Machine-learning estimates for possibly hypothetical materials:

ML-r²SCAN+rVV10 predicts that C15H11AgCl3N5O3 (P-1) has an electron effective mass of 5.9 m0.
ML-r²SCAN+U gives MnZrO3 (R-3) an electron effective mass of 2.9 m0.
ML-r2SCAN predicts that YZrAlO5 (C2/m) has an electron effective mass of 1.18 m0.
ML-HSE06 with spin-orbit coupling where it matters, over all directions predicts that Sn2PdPtO8 (P2/c) has an electron effective mass of 1.13 m0.
ML-r²SCAN+U gives SrAgCrF₆ (P2₁/c, monoclinic) an electron effective mass of 1.16 m0.
ML-r²SCAN+rVV10 predicts that H₂₃C₂₂SClO₈F₂ (C2/c, monoclinic) has an electron effective mass of 9.7 m0.
ML-r²SCAN+U predicts that AgCoZr2F11 (P-1) has an electron effective mass of 7.0 m0.
ML-r²SCAN+rVV10 gives Ra₂ZnP₂ (Ibam, orthorhombic) an electron effective mass of 0.49 m0.